# Surrogate-model predictions for real and hypothetical materials (not first-principles results)

At the ML-r²SCAN level, AgZn3InS5 in C222_1, orthorhombic shows an electron effective mass of 0.200 electron masses.
According to ML-r²SCAN, LiIrSn2 in C2/m has a shear modulus of 39.2 GPa.
According to ML-r²SCAN, crystalline Ti3Mg on amorphous Al2O3 with 7 O/nm² between them (remark: a learned potential made the glass) has a unrelaxed work of separation of 2.34 J/m².
At the ML-r²SCAN level, Zr8Sc16Si7GeAu8 in P4/nmm shows a plasma frequency of 1.96 eV.
According to ML-r²SCAN, the (101) surface of La3AuGe in P4/mmm has an adsorption energy of H by r2SCAN of -0.86 eV.
According to ML-r2SCAN+rVV10, tetragonal Cu2ZnSiTe4 (001)/cubic AlP (110) (remark: this method failed a lab check) has a work of separation of 0.51 J/m².
According to ML-r²SCAN, the (001) Ba4Ca(CN2)4F2 surface in P2_1/c, monoclinic (from the bulk band edges) has an ionization energy of 4.21 eV.
According to ML-r2SCAN+rVV10 with HSE06 band edges, Fm-3m Na2O(111) on P-43m Cu3TaTe4(110) has a valence offset (film less substrate) of -0.79 eV.